Estimated by a model fitted to DFT

| Crystal | System | Method | Binding energy for E_F pinned at the host's own trapped hole's level [eV] |
|---|---|---|---|
| monoclinic ZrO2 | nearest-neighbor pair of a Co interstitial and Cl substituting for O | surrogate HSE06 | -1.07 |